These calculated values have been blurred a little, so none is exact

Within approximate HSE06, interstitial ruthenium (Ru_i) diffusion in zirconium(IV) oxide (space group P2_1/c) (monoclinic, q = +1, unpaired electrons: 1) is found to have a migration barrier in the (1 0 0) plane of 3 eV.
Within approximate HSE06, Co migration by the interstitial mechanism in SiC (space group P63mc) (4H, charge +1, unpaired electrons: 2) is found to have a migration barrier in the (0 0 1) plane of 2.53 eV.
The La_Zr–La_Zr complex in hafnium zirconate (space group Pc) (ordered alloy) was studied in approximate HSE06 (remark: La_Zr–La_Zr(+1) has rearranged away from the named sites; the host may rearrange around La_Zr–La_Zr(+1); a lower state of La_Zr–La_Zr(+1) may be missing; the host may rearrange around La_Zr(+1)), where its E_b (positive = bound) for (La_Zr-La_Zr)[+1] formed from La_Zr[0] + La_Zr[+1] equals 1.26 eV.
Within approximate HSE06, the S_O–C_O complex in monoclinic hafnium(IV) oxide (space group P2_1/c) (remark: C_O–S_O(+6) may not be converged; C_O–S_O(+4) may not be converged; a level of C_O–S_O may be missing) is found to have an E_CBM - E(+6/+4) of 3.6 eV.